Machine-learning estimates, not calculations

[ML-r²SCAN] rutile SnO₂ in #136, migration of the I_O–V_O pair, +3 charge state: migration barrier = 2.56 eV
[surrogate HSE06] cubic BN in #216, carbon–silicon defect pair (C_B–Si_B) (remark: shallow levels aren't counted): transition level above valence band (+2/0) = 4.04 eV
[surrogate HSE06] hexagonal La2O3 in P-3m1, Ba on La's site next to interstitial Fe: binding energy (positive if they attract) (Ba_La(-1) + Fe_i(-2) → Ba_La–Fe_i(-3)) = 0.04 eV
[estimated HSE06] zinc-blende GaAs in #216, copper–sodium defect pair (Cuᵢ–Naᵢ) (remark: shallow levels aren't counted): transition level above valence band (+2/0) = 0.98 eV
[estimated HSE06] cubic InP in #216, gallium–silicon defect pair (Ga_P–Si_In): binding energy (positive if they attract) (Ga_P(+1) + Si_In(+1) → Ga_P–Si_In(+2)) = 0.2 eV
[ML-HSE06] 2H-WS₂, phosphorus–titanium defect pair (P_W–Ti_W): binding energy (positive if they attract) (P_W(0) + Ti_W(0) → P_W–Ti_W(0)) = 0.21 eV
[surrogate r²SCAN] orthorhombic YF₃ in #62, migration of the Ga_F–V_F pair, -1 charge state: migration barrier = 2.35 eV
[surrogate HSE06] wurtzite GaN, arsenic–tellurium defect pair (As_N–Te_N) (remark: shallow levels aren't counted): transition level above valence band (+2/+1) = 0.54 eV
[surrogate HSE06] bixbyite Y₂O₃, tellurium–vacancy defect pair (Te_O–V_O): binding energy (positive if they attract) (Te_O(+2) + v_O(+2) → Te_O–v_O(+4)) = 0.14 eV
[ML-HSE06] α-Al₂O₃ in #167, magnesium–phosphorus defect pair (Mg_Al–P_Al) (remark: shallow levels aren't counted): transition level below conduction band (+2/+1) = 8.09 eV
[estimated r²SCAN] CaF2 in Fm-3m, Ga migration by the vacancy mechanism, fluorite-type, on F's site, paired with a vacancy of F, charge -1: migration barrier = 2.44 eV
[estimated HSE06] SiC in F-43m, Mg migration by the interstitial mechanism, 3C, charge +2: migration barrier = 2.56 eV
[surrogate HSE06] tetragonal SrTiO3 in I4/mcm, B on Ti's site next to Ga on O's site: binding energy (positive if they attract) (B_Ti(-1) + Ga_O(+1) → B_Ti–Ga_O(0)) = 1.6 eV
[ML-estimated HSE06] HfZrO4 in Pc, C on O's site next to S on O's site, an ordered alloy (remark: shallow levels aren't counted): transition level above valence band (+1/0) = 3.05 eV
[ML-predicted HSE06] monoclinic ZrO2 in P21/c, Fe on Zr's site next to interstitial F: binding energy (positive if they attract) (between neutral defects) = 0.58 eV
[ML-predicted r²SCAN] zinc-blende ZnSe in #216, titanium hopping between interstitial positions, neutral: migration barrier = 1.05 eV
[estimated HSE06] rhombohedral LiTaO₃ in #161, hydrogen hopping between interstitial positions, -1 charge state: migration barrier = 0.72 eV
[ML-predicted HSE06] rock-salt MgO, rhenium–yttrium defect pair (Re_Mg–Y_Mg) (remark: shallow levels aren't counted): transition level above valence band (+3/+2) = 3 eV
[ML-HSE06] sphalerite ZnTe, carbon–nickel defect pair (C_Te–Niᵢ) (remark: shallow levels aren't counted): transition level above valence band (-1/-2) = 1.24 eV
[ML-HSE06] cubic C in #227, vacancy–fluorine defect pair (V_C–Fᵢ): binding energy (positive if they attract) (v_C(+1) + F_i(-1) → v_C–F_i(0)) = 5.01 eV
[estimated HSE06] rhombohedral LaAlO₃, arsenic–chlorine defect pair (As_La–Clᵢ): binding energy (positive if they attract) (between neutral defects) = 1.3 eV
[ML-HSE06] rutile TiO₂ in #136, titanium divacancy (V_Ti–V_Ti) (remark: shallow levels aren't counted): transition level above valence band (0/-4) = 1.11 eV
[surrogate HSE06] sinoite (Si₂N₂O), lanthanum–vacancy defect pair (La_Si–V_Si): binding energy (positive if they attract) (La_Si(-1) + v_Si(0) → La_Si–v_Si(-1)) = 2.45 eV
[estimated HSE06] wurtzite ZnO in #186, silver–zirconium defect pair (Ag_Zn–Zr_Zn): binding energy (positive if they attract) (Ag_Zn(-1) + Zr_Zn(+2) → Ag_Zn–Zr_Zn(+1)) = 1.06 eV
[estimated HSE06] bixbyite In₂O₃ in #206, zinc–sodium defect pair (Zn_In–Naᵢ): binding energy (positive if they attract) (Fermi level at mid-gap) = 0.77 eV
[ML-HSE06] m-HfO₂, fluorine–rhenium defect pair (F_O–Re_Hf): binding energy (positive if they attract) (between neutral defects) = 1.01 eV
[ML-estimated HSE06] monoclinic InGaZnO₄ in #10, vacancy–potassium defect pair (V_Zn–Kᵢ), ordered alloy phase (remark: shallow levels aren't counted): transition level above valence band (+1/-1) = 0.77 eV
[estimated HSE06] alpha-BeO, strontium–vacancy defect pair (Sr_Be–V_O) (remark: shallow levels aren't counted): transition level above valence band (0/-1) = 7.52 eV
[surrogate HSE06] β-Ga₂O₃ in #12, magnesium–yttrium defect pair (Mg_Ga–Y_Ga): binding energy (positive if they attract) (Mg_Ga(0) + Y_Ga(0) → Mg_Ga–Y_Ga(0)) = 0.1 eV
[surrogate HSE06] zinc-blende Si₀.₅Ge₀.₅, gallium–zinc defect pair (Ga_Ge–Zn_Ge), ordered alloy phase: binding energy (positive if they attract) (Ga_Ge(-1) + Zn_Ge(-2) → Ga_Ge–Zn_Ge(-3)) = -0.62 eV
[ML-predicted r²SCAN] rock-salt TiC in #225, migration of the Sc_Ti–V_Ti pair: migration barrier = 4.97 eV
[estimated HSE06] sphalerite (ZnS), germanium–fluorine defect pair (Ge_Zn–Fᵢ): binding energy (positive if they attract) (Ge_Zn(+2) + F_i(-1) → Ge_Zn–F_i(+1)) = 1.16 eV